Estimates, from a fitted model

# ML-estimated fundamental band gap [electron-volts]; ML-estimated volume per atom [Å³ per atom]
Sb2S0.27Se2.73: 1.17, 27
ScSm0.85La0.15O3 (Pnma): 5.59, 12.9
K1.95Cs0.05NiSn3S8: 1.74, 25
As0.9P0.1: 0.59, 22
K0.2Cs1.8Pt3Se4: 1.62, 29
Cd3AsS4Cl (P63mc): 2.59, 23
Na3Zn2CoSe3S2: 1.90, 22
Li2SrSiS4: 4.34, 20
Rb3Ta4Ag3Te13: 0.39, 32
InP0.9Sb0.1: 1.12, 26
SrLi2Te2: 3.18, 28
Ba0.95Sr0.05MnGe: 0.36, 27
Ba2As0.5Sb1.5S5: 1.81, 28
Pb0.94Ba0.06O: 2.37, 19.8
BiOCl0.85Br0.15: 3.14, 19.0
Ba3Sb1.2P0.8O6: 3.01, 19.1